Surrogate-model predictions

Within ML-estimated HSE06, the Li_Hf-Si_O pair in HfZrO4 [Pc] (an ordered alloy) is found to have a pair binding energy for a Fermi level at the conduction band's bottom of -0.69 eV.
The first-neighbour pair formed by P on the N sublattice and the Na_Al substitutional defect in wurtzite AlN was studied in estimated HSE06 (remark: shallow levels aren't counted), where its position of the 0/-1 level above the VBM equals 2.19 eV.
Within ML-predicted HSE06, the F_O-S_O pair in α-quartz SiO2 is found to have a pair binding energy for a Fermi level at the valence band's top of -0.52 eV.
Within surrogate r2SCAN, Ta_int, q = +3 in monoclinic ZrO2 is found to have a migration barrier of 2.46 eV.
P at a site normally held by La immediately neighbouring an extra O atom between lattice sites in A-type La2O3 was studied in ML-HSE06, where its stabilization energy of the pair in P_La(0) + O_i(-2) → P_La–O_i(-2) equals 0.94 eV.
Within ML-r2SCAN, migration of interstitial Bi in Al2O3 [R-3c] (corundum, charge +1) is found to have an energy barrier for diffusion (excluding formation) of 1.76 eV.
Vanadium interstitial migration in GeO2 [P4_2/mnm] (rutile, charge state +2) was studied in estimated HSE06, where its migration barrier equals 1.26 eV.
One H atom in an interstitial position next to Li on the Al sublattice in zinc-blende AlAs was studied in ML-estimated HSE06, where its association energy for Li_Al(-1) + H_i(+1) → Li_Al–H_i(0) equals 1.12 eV.